Surrogate-model predictions

| Compound | Symmetry | System | Theory | Remark | Result |
|---|---|---|---|---|---|
| bulk 2H-MoS2 | - | Nb substituting for Mo adjacent to one Na atom in place of a host Mo atom | ML-predicted HSE06 | shallow levels aren't counted | transition level above valence band (-1/-2) 0.43 eV |
| SiGe, ordered as zinc blende (the real alloy is random) | - | complex of the Si monovacancy and the Al_Si substitutional defect at nearest-neighbour separation | ML-predicted HSE06 | shallow levels aren't counted | 0/-1 charge-state transition energy above the VBM 0.38 eV |
| alpha-SnO | P4/nmm | Zn on Sn's site next to interstitial H | surrogate HSE06 | shallow levels aren't counted | position of the 0/-1 level above the VBM 0.16 eV |
| β-Ga2O3 | - | C_O substitution next to substitutional Fe on the Ga sublattice | estimated HSE06 | shallow levels aren't counted | ε(-1/-2) − E_V 4.17 eV |
| rutile GeO2 | - | complex of Cd on the Ge site and a Ge vacancy | ML-estimated HSE06 | shallow levels aren't counted | thermodynamic -5/-6 level above the valence band 2.86 eV |
| BN | F-43m | Ta substituting for B immediately neighbouring the La_B substitutional defect | surrogate HSE06 | shallow levels aren't counted | transition level above valence band (0/-1) 5.22 eV |
| rutile TiO2 | - | Al on the Ti site next to C substituting for O | ML-estimated HSE06 | shallow levels aren't counted | location of ε(+3/-3) above the valence band edge 2.77 eV |
| α-Al2O3 | - | C_i interstitial beside carbon at an aluminum site | estimated HSE06 | shallow levels aren't counted | +2/+1 ionization level above the VBM 2.67 eV |
| polar orthorhombic HfO2 | - | extra, interstitial Fe atom beside a Sr_Hf substitution | ML-HSE06 | shallow levels aren't counted | E(+2/+1) − E_VBM 1.31 eV |
| monoclinic ZrO2 | - | copper atom at an interstitial site beside scandium replacing a zirconium atom | ML-HSE06 | shallow levels aren't counted | transition level above valence band (0/-2) 4.81 eV |
| cubic Y2O3 | Ia-3 | first-neighbour pair formed by Mn on the Y sublattice and Zr at a site normally held by Y | ML-predicted HSE06 | shallow levels aren't counted | transition level for +2/+1 relative to the VBM 1.51 eV |
| diamond | - | S_C-Be_i complex | estimated HSE06 | shallow levels aren't counted | thermodynamic charge transition level (+1/0) from the valence band 3.38 eV |
| β-Si3N4 | - | Ge_Si-Na_Si pair | ML-predicted HSE06 | shallow levels aren't counted | ε(-1/-2) above the valence band maximum 2.17 eV |
| germanium | - | S on Ge's site next to interstitial Mn | ML-HSE06 | shallow levels aren't counted | transition level above valence band (+1/0) 0.72 eV |
| 4H-SiC | - | Ga at a site normally held by C as a nearest neighbour of a vacant C site | surrogate HSE06 | shallow levels aren't counted | transition level above valence band (+2/+1) 0.47 eV |
| cubic In2O3 | - | interstitial C next to interstitial Mn | surrogate HSE06 | shallow levels aren't counted | ε(+3/+2) − E_V 1.69 eV |